Machine-learning estimates, not calculations

surrogate HSE06 predicts that C on N's site next to Mn on Al's site in wurtzite AlN has an energy gain upon C_N(+3) + Mn_Al(+2) → C_N–Mn_Al(+5) of 0.26 eV.
ML-estimated HSE06 gives Ca on W's site next to O on S's site in 2H-WS2 (space group P63/mmc) a complex binding energy for total charge -2 of 0.8 eV.
ML-estimated HSE06 gives a single K atom replacing Hf next to a single Ti atom replacing Zr in HfZrO4 (space group Pc) (an ordered alloy) a binding energy at E_F = mid-gap of 0.55 eV.
surrogate HSE06 gives a complex of a single Mo atom replacing W and the Al-on-W substitution at nearest-neighbour separation in bulk 2H-WSe2 a binding energy (positive if they attract) (Fermi level at the conduction band's bottom) of -0.21 eV.
ML-estimated HSE06 gives Re on Mo's site next to interstitial F in bulk 2H-MoS2 a complex binding energy for total charge -1 of -0.02 eV.
ML-estimated HSE06 gives Bi on Si's site next to Ge on Si's site in 3C-SiC a binding energy (positive if they attract) (Fermi level at mid-gap) of -0.09 eV.
ML-HSE06 predicts that the first-neighbour pair formed by W on the Hf sublattice and a single Ti atom replacing Hf in monoclinic HfO2 (space group P21/c) has a defect-pair binding energy for Ti_Hf(-1) + W_Hf(0) → Ti_Hf–W_Hf(-1) of 0.04 eV.
surrogate HSE06 predicts that Zr substituting for Ca as a nearest neighbour of W on the Ca sublattice in CaF2 (space group Fm-3m) has a stabilization energy of the pair in W_Ca(-2) + Zr_Ca(-1) → W_Ca–Zr_Ca(-3) of 1.25 eV.